Estimated by a model fitted to DFT

When P6/mmm LaGa2(10-11) on Cmcm NiB(110) is calculated with ML-estimated r²SCAN+rVV10, the W_sep is 2.9 J/m^2.
We ran ML-estimated r²SCAN+rVV10 on Imm2 Cu2SnTe3(010) on P4/mmm NbIr(101) and found that its W_sep is 1.9 J/m^2.
When Fm-3m TbAs(100) on Pm-3m NbIr3(100) is calculated with ML-estimated r²SCAN+rVV10, the W_sep is 3.2 J/m^2.
We ran ML-estimated r²SCAN+rVV10 on a film of Ba3SnO(100) (Pm-3m) on ZrCl2(0001) (R3m) (remark: this method failed a lab check: work of separation) and found that its W_sep is 0.6 J/m^2.
When the sinoite-type Si2N2O(110)/NiAl(110) interface is calculated with ML-estimated r²SCAN+rVV10 (remark: this method failed its lab check), the W_sep is 1.7 J/m^2.
We ran ML-estimated r²SCAN+rVV10 on a film of Os(10-10) (P6_3/mmc) on InAs(110) (F-43m) (remark: this method failed a lab check: work of separation) and found that its W_sep is 2.4 J/m^2.
When a film of MgMoN2(0001) (P6_3/mmc) on MoSe2(0001) (P6_3/mmc) is calculated with ML-estimated r²SCAN+rVV10, the W_sep is 1.1 J/m^2.
We ran ML-estimated r²SCAN+rVV10 on P4/nmm SrHCl(001) on P-3m1 MgBe2N2(10-11) and found that its W_sep is 0.2 J/m^2.
We ran ML-estimated r²SCAN+rVV10 on a film of WB(001) (I4_1/amd) on NaScO2(0001) (R-3m) (remark: this method failed a lab check: work of separation) and found that its W_sep is 0.7 J/m^2.
When P63/mmc Cr2AlC(0001) on I4/m Nb5Se4(110) is calculated with ML-estimated r²SCAN+rVV10, the W_sep is 2.6 J/m^2.
We ran ML-estimated r²SCAN+rVV10 on the X1 oxyorthosilicate-type La2SiO5(−101)/Zr(0001) interface (remark: this method failed a lab check: a work of adhesion's change between two substrates) and found that its W_sep is 1.6 J/m^2.
We ran ML-estimated r²SCAN+rVV10 on the Si-terminated 312 MAX-type Ti3SiC2(0001)/Au(001) interface (remark: this method has passed no lab check, and failed one on pairs that react) and found that its W_sep is 2.7 J/m^2.
We ran ML-estimated r²SCAN+rVV10 on a film of Mo2N(001) (I4_1/amd) on ScAl3(110) (Pm-3m) and found that its W_sep is 3.2 J/m^2.
When the anti-CdI2-type Ta2C(01−11)/RuAl(110) interface is calculated with ML-estimated r²SCAN+rVV10 (remark: this method has passed no lab check, and failed one on pairs that react), the W_sep is 4.3 J/m^2.
We ran ML-estimated r²SCAN+rVV10 on a film of InGaP2(001) (P-4m2) [zincblende (100)] on Bi2In4S9(100) (P2_1/m) and found that its W_sep is 0.5 J/m^2.
We ran ML-estimated r²SCAN+rVV10 on a film of Ni2Ge(101) (Pnma) on Ir4Si5(001) (P2_1/m) and found that its W_sep is 3.6 J/m^2.